Task: estimate the ML-r²SCAN+rVV10 result for C10H14AuF3N5O2P (P-1).
Answer: electron effective mass 4.9 m_e

Task: estimate the ML-r²SCAN+U+rVV10 result for UInBr6 (R-3).
Answer: electron effective mass 10.3 m_e

Task: estimate the ML-r²SCAN+rVV10 result for C15H13N3 (P21).
Answer: electron effective mass 6.2 m_e

Task: estimate the ML-r2SCAN result for PuH3 (P63/mmc).
Answer: electron effective mass 2.21 m_e